Rough figures, taken from calculations and perturbed at random

{"compound": "zinc-blende Si₀.₅Ge₀.₅", "space_group": "F4̄3m, No. 216", "system": "substitutional boron impurity at the germanium site complexed with a vacancy on the germanium sublattice, modeled as an ordered alloy", "method": "approximate DFT-HSE06", "remark": "B_Ge–v_Ge(+1) can rearrange into a lower defect; B_Ge–v_Ge(0) can rearrange into a lower defect; at or just beyond a band edge in HSE06", "transition level below conduction band (+1/0) [eV]": 0.9}